We used a machine-learned model to estimate what the named method would give for every value below; these are not calculations or measurements. Some random noise has been added.

For the pair binding energy (> 0 is attractive) for neutral pair from neutral constituents for Ti on Ga's site next to interstitial F in β-Ga2O3 (C2/m), the surrogate HSE06 value is 3.56 eV.
For the pair binding energy (energy cost of separating the pair) for neutral defects of a Sb atom occupying an O lattice site next to a Sb atom occupying an O lattice site (Sb_O–Sb_O) in cassiterite (tin(IV) oxide), surrogate HSE06 yields -0.9 eV.
Within the surrogate HSE06 approximation, the binding energy (neutral defects, positive = bound) for a Cu<sub>i</sub>-Zn<sub>i</sub> pair in zinc-blende SiC takes the value 0.9 eV.
Evaluating the binding energy of the complex (positive if bound) for neutral defects for P on B's site next to Pt on B's site in BN (F-43m) with surrogate HSE06 gives about 1.21 eV.
The association energy for neutral defects (energy released on pairing) for substitutional fluorine on the oxygen site complexed with substitutional ruthenium on the aluminum site in alpha-alumina (#167), according to surrogate HSE06, is 1.57 eV.
With the surrogate HSE06 functional, the binding energy (neutral defects, energy released on pairing) for the Co_Cu–H_i complex in Cu2O (No. 224) works out to 1.99 eV.
Result for the Ni(Zn)–Bi(Zn) pair in ZnTe, surrogate HSE06 level, complex binding energy (neutral pair from neutral constituents, positive if bound): about 1.3 eV.
Entry for one Ag atom in place of a host W atom adjacent to an adsorbed Li atom in WSe₂ monolayer: surrogate HSE06 neutral complex binding energy = about 1.9 eV.
Q: What is the surrogate HSE06 pair dissociation energy (energy needed to split the neutral pair into isolated neutral defects) for the Mo monovacancy in the first coordination shell of the Pd adatom in MoTe₂ monolayer? A: 3.0 eV.
The predicted binding energy (positive if they attract) (between neutral defects) for Ba on Y's site next to interstitial F in cubic Y2O3 (Ia-3), using surrogate HSE06, is 0.7 eV.
The surrogate HSE06 data give the pairing energy for neutral defects (positive means attraction) for a Pd interstitial defect complexed with an Ag dopant on a Ti site in anatase (titanium dioxide) as 4.1 eV.
We report the surrogate HSE06 Eb for neutral defects (energy cost of separating the pair) for Au on Si's site next to interstitial O in ZrSiO4 (I41/amd) as about 1.24 eV.
